Surrogate-model predictions

ferroelectric orthorhombic HfO2, N_O-Sn_Hf complex / ML-HSE06 (remark: shallow levels aren't counted) / (+5/+3) level measured from the valence band maximum: 1.04 eV
monoclinic Ga2O3, C in place of one O atom paired with Ge in place of one Ga atom / ML-predicted HSE06 (remark: shallow levels aren't counted) / (+1/0) level measured from the valence band maximum: 3.14 eV
La2O3, diffusing Ta interstitials, q = +3, hexagonal / ML-predicted r2SCAN / migration energy: 1.96 eV
bixbyite Y2O3, extra Y atom between lattice sites adjacent to one S atom in place of a host O atom / ML-HSE06 (remark: shallow levels aren't counted) / +5/+3 thermodynamic level below the CBM: 4.7 eV
β-Si3N4 in P63/m, complex of substitutional C on the N sublattice and a Sn atom occupying a Si site / surrogate HSE06 / defect-pair binding energy for C_N(+1) + Sn_Si(0) → C_N–Sn_Si(+1): 0.32 eV
3C-SiC, extra, interstitial hydrogen atom beside silver on the carbon site / surrogate HSE06 (remark: shallow levels aren't counted) / E(-1/-2) − E_VBM: 2.01 eV
cubic CdTe, complex of Be substituting for Cd and a Be_i interstitial / ML-predicted HSE06 (remark: shallow levels aren't counted) / transition level below conduction band (+2/0): 0.11 eV
rutile TiO2 in P42/mnm, F interstitial as a nearest neighbour of Si occupying one Ti site / ML-predicted HSE06 / binding energy (positive if they attract) (Si_Ti(0) + F_i(+1) → Si_Ti–F_i(+1)): 0.29 eV
α-quartz SiO2, Li_Si-Li_i complex / ML-HSE06 (remark: shallow levels aren't counted) / (0/-1) level measured from the valence band maximum: 2.56 eV
zinc-blende InP, Na on In's site next to interstitial Cu / ML-HSE06 / equilibrium binding energy at mid-gap: 0.97 eV
2H-AlN, Li_Al-Sn_Al complex / ML-estimated HSE06 / reaction energy gain for Li_Al(-2) + Sn_Al(+1) → Li_Al–Sn_Al(-1): 1.21 eV
YF3 in Pnma, +4 state of interstitial Ge atoms, orthorhombic / ML-estimated HSE06 / kinetic barrier to long-range diffusion: 1.93 eV
wurtzite GaN in P63mc, complex of Re at a site normally held by Ga and Hf occupying one Ga site at nearest-neighbour separation / estimated HSE06 / binding energy when E_F lies at the valence band's top: -1.37 eV
Si-I, Be_Si-H_Si complex / ML-estimated HSE06 / binding energy for all-neutral constituents: 0.3 eV
zinc-blende ZnS, interstitial vanadium diffusion, charge state +3 / ML-predicted r²SCAN / migration barrier: 1.35 eV
GeO2 in P3121, interstitial arsenic diffusion, α-quartz, charge +5 / estimated HSE06 / long-range migration barrier: 1.53 eV